Estimates, from a fitted model

Columns: ML-estimated Debye temperature [K]; ML-estimated bulk modulus [GPa]; ML-estimated ΔH_f [eV per atom]; ML-estimated thermal conductivity κ [W/(m K)]; ML-estimated microhardness [GPa]
Rh5P1.92Fe1.08: 339 220 -0.59 8.8 5.8
DyMg2Ni9: 384 140 -0.25 23.2 5.0
Sc2Si2CrIr5: 337 230 -0.9 4.51 10
K0.15Na0.45CoO2: 368 75 -1.5 4.73 5.9
Mo0.82Zr0.18: 373 220 -0.05 65 5.3
TiNiTe: 284 90 -0.59 3.80 4.3
Mo0.1W0.9O2: 463 260 -2.1 12.2 15
Cd5P3O12F: 378 100 -2.2 1.85 4.1
LuAl5Co: 494 100 -0.45 48.6 5.7
Tl2Pd3Se4: 152 36 -0.37 1.08 1.3
TaB2Pd2: 352 250 -0.50 21.0 12
Ba2CuTe0.4W0.6O6: 347 110 -2.4 1.87 7.3
LaTbTeSO: 229 67 -2.8 1.72 3.7
Ca0.91Sr0.09Pd3P (Pnma): 238 120 -0.9 15.4 4.6
Na3Zn2SbO6: 477 100 -1.9 2.68 3.5
BaSi9P2: 463 71 -0.23 6.0 7.8
BaCu2SnS2Te2: 216 44 -0.78 0.81 2.3
TaFeAs: 362 190 -0.44 9.7 8
Ca4Rh3O10: 456 160 -2.1 3.45 9
VRhGd4: 170 52 -0.31 1.34 2.1
NbBr3O: 154 16 -1.5 0.88 1.9
Nb0.3Ti0.7C2: 872 250 -0.52 34.4 31
K2V4SnSe9: 194 32 -0.9 0.94 2.5
Nb0.92Se0.08B2: 826 280 -0.72 66 25